# Surrogate-model predictions for possibly hypothetical materials (not simulated directly)

ML-r2SCAN with HSE06's shift run on amorphous In63B27Zn5Ga5 oxide (remark: a learned potential made the glass; this method failed a lab check) finished: estimated Tauc band gap = 2.75 eV
ML-r2SCAN+D3 run on melt-quenched amorphous Te-Ge-Ga-Se-Si (18 at.% Ge, 11 at.% Ga, 11 at.% Se and 4 at.% Si, balance Te) (remark: a learned potential made the glass) finished: per-atom formation energy = -0.08 eV/atom
ML-r2SCAN run on niobium oxynitride (C2/m, No. 12), pair of N_O and O_N antisite defects, charge: 0 finished: formation energy of a pair of neighbouring anti-site defects = 0.44 eV
ML-r2SCAN run on CsRe(H3PO4)(HPO4)2 (P-1, No. 2) finished: optical dielectric constant = 2.62